Output of a DFT surrogate for real and hypothetical materials (not first-principles results):

We ran ML-r2SCAN+rVV10 with HSE06 band edges on the NiTe2(0001) (P-3m1)/MgO2H2(0001) (P-3m1) interface, lattice match 2 (remark: this method failed a lab check) and found that its electron injection barrier is 5.2 eV.
When the SiTe2(0001) (P-3m1)/K2S3(010) (Cmc21) interface is calculated with ML-r2SCAN+rVV10 with HSE06 band edges (remark: this method failed a lab check), the electron injection barrier is 1.7 eV.